ML estimates for known or invented materials.

Calculations on a ZrNi3B(211) slab in Pm-3m with ML-r2SCAN+rVV10 yield a surface energy of 2.18 J/m2.

With ML-r2SCAN+rVV10, we obtain for a NaCu2Sn(0001) slab in P-3m1 a surface energy of 0.36 J/m2.

Calculations on a MgIn2SnN4(210) slab in Pmn2_1 with ML-r2SCAN yield a surface energy of 1.61 J/m2.

Calculations on the (310) surface of Sc4MgO2 in Cmcm with ML-r2SCAN yield a surface energy of 1.21 J/m2.